Surrogate-model predictions

Na2O(110) (Fm-3m) on LaCuOS(001) (P4/nmm) | surrogate r2SCAN+rVV10 | work of separation: 1.3 J/m²
Si3N4(10-10) (P6_3/m) on CaSnO3(001) (Pnma) | surrogate r2SCAN+rVV10 | work of separation: 2.1 J/m²
Cr3C(011) (Pnma) on HoMg(100) (Pm-3m) | surrogate r2SCAN+rVV10 | work of separation: 3.6 J/m²
Pm-3m TmAu(110) on Fm-3m Ar(100) | surrogate r2SCAN+rVV10 (remark: this method failed a lab check: work of separation) | work of separation: 0.2 J/m²
CrSb(10-10) (P6_3/mmc) on Al(110) (Fm-3m) | surrogate r2SCAN+rVV10 | work of separation: 1.7 J/m²
Pm-3m ThTe(111) on Pm-3m NdHg(111) | surrogate r2SCAN+rVV10 | work of separation: 2.3 J/m²
Pm-3n W(111) on R-3m RbNdS2(0001) | surrogate r2SCAN+rVV10 (remark: this method failed a lab check: work of separation) | work of separation: 0.5 J/m²
YCu5(0001) (P6/mmm) on TiTe2(0001) (P-3m1) | surrogate r2SCAN+rVV10 | work of separation: 1.5 J/m²
ZnTe(110) (F-43m) on CdSe(110) (F-43m) | surrogate r2SCAN+rVV10 | work of separation: 0.9 J/m²
Fe2O3(10-11) (R-3c) on KAlF4(001) (P4/mbm) | surrogate r2SCAN+rVV10 | work of separation: 0.4 J/m²
Ni3N(10-11) (P6_322) on ZnF2(101) (P4_2/mnm) | surrogate r2SCAN+rVV10 (remark: this method failed a lab check: work of separation) | work of separation: 1.3 J/m²
P63/mmc PtSn(10-10) on I41/amd Sn(100) | surrogate r2SCAN+rVV10 | work of separation: 1.5 J/m²